ML-r²SCAN+rVV10 gives the Te(10-10)/Li2S(111) interface (remark: this method failed a lab check) an ideal work of separation (W_sep) of 0.27 J m-2.
ML-r²SCAN+rVV10 gives ZrBe2Hg8TeS10 (space group P4/nmm, No. 129) (remark: without LO-TO splitting) a highest-frequency Γ mode without LO–TO splitting of 541 cm⁻¹.